{"formula": "ScFeSb", "sg": "F-43m", "xc": "ML-r2SCAN", "interband ε2 (1 eV)": 17}
{"formula": "Ga₈NiPd₃V₄", "sg": "Cmcm", "xc": "ML-r2SCAN", "resistivity times mean free path [×10⁻¹⁶ Ω m²]": 28}
{"formula": "F₁₀Na₃SnZr", "sg": "P1", "xc": "ML-r²SCAN and r²SCAN+rVV10", "ionic permittivity": 7}
{"formula": "Al₂CoO₆Pt", "sg": "Pbam", "xc": "ML-r²SCAN+U", "lead of parallel spins over the best other order [meV per magnetic atom]": -4}
{"formula": "RbBe2ScCl8", "sg": "C2/m", "xc": "ML-r²SCAN+U+rVV10 shifted to the HSE06 gap", "Abbe number": 36}
{"formula": "NiC₄O₄·4H₂O", "sg": "C2/c", "case": "at T = 300 K", "xc": "ML-r²SCAN+U", "four phonon percent of heat carrying phonons scattering": 31}
{"formula": "Pb₂Se₆Si", "sg": "P1̄", "xc": "ML-r²SCAN+rVV10", "net magnetic moment [μB per atom]": 0.00}
{"formula": "yttrium orthoaluminate (110)/tantalum(V) nitride (110)", "xc": "ML-r²SCAN+rVV10 with HSE06 band edges", "conduction offset (film less substrate) [eV]": 2.9}
{"formula": "AgInTe₃Zn", "sg": "Cm", "case": "Li at the Zn position", "xc": "ML-HSE06", "remark": "further charges may be stable", "transition level below conduction band (0/-1) [eV]": 1.0}
{"formula": "AlF₇Mn", "sg": "P4̄m2", "xc": "ML-r²SCAN+U+rVV10", "density [g/cm³]": 3.5}
{"formula": "Cr₂MnNSn", "sg": "P4/mmm", "xc": "ML-r2SCAN", "longitudinal sound speed [km/s]": 5.2}
{"formula": "K₂CrO₄ (potassium chromate)", "sg": "Fddd", "xc": "ML-r²SCAN shifted to the HSE06 gap", "efficiency of an ideal solar cell 0.5 μm thick by direct absorption [%]": 0}
{"formula": "C₁₀H₅BrO₃", "sg": "P1̄", "xc": "ML-r²SCAN+rVV10", "Debye temperature [K]": 262}
{"formula": "Ga₂₄In₇N₃₂Ti", "sg": "P4̄3m", "xc": "ML-r2SCAN", "reflectance (dip in reflectance) [%]": 13}
{"formula": "AlNbO₁₅Sn₃Sr₅", "sg": "P1̄", "xc": "ML-HSE06", "predicted least direct gap [eV]": 4.8}
{"formula": "GeS₃Y₄", "sg": "Pm3̄m", "xc": "ML-r²SCAN+rVV10", "transverse sound speed [km/s]": 3.5}
{"formula": "Ba₇Cu₄₈YZn₈", "sg": "R3̄", "xc": "ML-r²SCAN0", "largest atomic moment [μB]": 0.12}
{"formula": "Mo₂N₄Zr", "sg": "P3̄1m", "xc": "ML-r2SCAN", "interband ε2 (0.75 eV)": 7}
{"formula": "Au₂₄Ca₂Se₁₂Sr", "sg": "P3̄m1", "xc": "ML-r2SCAN", "formation energy with spin-orbit coupling [eV/atom]": -0.3}
{"formula": "AuGe₂KO₇Y", "sg": "P2₁/m", "xc": "ML-r2SCAN", "volume [Å³ per atom]": 15}
{"formula": "MnFeGe2O6", "sg": "P1", "case": "at 300 K", "xc": "ML-r²SCAN+U", "tunnelling percent of conductivity": 6}
{"formula": "Zr5CaC6", "sg": "C2/m", "xc": "ML-r2SCAN", "longitudinal sound speed [km/s]": 8.0}
{"formula": "Mg5ZrTi4O15", "sg": "Cmmm", "xc": "ML-r2SCAN", "volume [Å³ per atom]": 11}
{"formula": "MgMn₃Ni₂", "sg": "Cmmm", "xc": "ML-r2SCAN", "mean interband ε2 from 800 to 2500 nm": 31}